Estimates, from a fitted model

Table. ML-estimated volume per atom [Å³].
Y$_{4}$Cu$_{3}$MoO$_{12}$: 13.0
KOsSi$_{3}$Br$_{3}$Pd$_{3}$: 22
H$_{6}$O$_{9}$SrV$_{2}$: 10.6
EuGaS3O12: 12.9
P$_{0.2}$As$_{0.8}$H$_{8}$N$_{4}$Cl: 10.3
Yb$_{2}$As$_{7}$Rh$_{12}$: 15.2
H12GaN4C (Pca21): 9.2
YSnS$_{3}$: 23
Sr$_{2}$IrNb$_{0.9}$Ta$_{0.1}$O$_{6}$ (C2/m): 12.6
HfHg$_{3}$Te$_{2}$Cl$_{6}$: 29
Yb2Zn(SO4)2(TeO3)2: 13.8
Sb$_{2}$TeS$_{2}$: 27
Cs3Cd2I5: 46
Ca$_{5}$Ge$_{2}$C$_{2}$O$_{13}$: 12.6
K$_{0.5}$Na$_{2.5}$ScB$_{2}$Se$_{6}$: 24
Zn3InGaS6: 21